Rough figures, taken from calculations and perturbed at random.

What does approximate HSE06 hybrid DFT give for the binding energy (positive if they attract) (Fermi level at the conduction band's bottom) of a P atom occupying a Te lattice site adjacent to the H interstitial in Cd1 Te1? 0.94 eV.
If approximate HSE06 hybrid DFT is used for Sb on Si's site next to Zn on Si's site in diamond cubic Si (Fd-3m), the resulting binding energy (positive if they attract) (Sb_Si(+1) + Zn_Si(-2) → Sb_Si–Zn_Si(-1)) is 1.2 eV.
Approximate PBE0 binding energy (positive if they attract) (Cl_O(+1) + v_Al(+1) → Cl_O–v_Al(+2)) for Cl on O's site next to a vacancy of Al in alpha-Al2O3 (R-3c) (remark: Cl_O–v_Al(+2) can rearrange into a lower defect; Cl_O–v_Al can rearrange into a lower defect; the host may rearrange around v_Al(+1); v_Al can rearrange into a lower defect): 2.73 eV.
The approximate HSE06 hybrid DFT data give the binding energy (positive if they attract) (In_Ge(-1) + Si_Ge(0) → In_Ge–Si_Ge(-1)) for a substitutional In dopant adjacent to a substitutional Si dopant in Ge as about -0.1 eV.
Next is a Hf atom occupying a Si lattice site adjacent to a Mg atom occupying a Si lattice site in beta-Si₃N₄ (P6₃/m), where approximate PBE0 puts the binding energy (positive if they attract) (Hf_Si(0) + Mg_Si(-2) → Hf_Si–Mg_Si(-2)) at -0.10 eV.
If approximate PBE0 is used for a Ga atom occupying a Hf lattice site adjacent to an Y atom occupying a Hf lattice site in ordered Hf₀.₅Zr₀.₅O₂ (Pc, ordered alloy phase) (remark: the host may rearrange around Ga_Hf–Y_Hf(0)), the resulting binding energy (positive if they attract) (Ga_Hf(0) + Y_Hf(0) → Ga_Hf–Y_Hf(0)) is about 0.71 eV.
For a F atom occupying an O lattice site adjacent to a N atom occupying an O lattice site in Mg1 O1, we find the approximate HSE06 hybrid DFT binding energy (positive if they attract) (F_O(+1) + N_O(+1) → F_O–N_O(+2)) to be -0.22 eV.
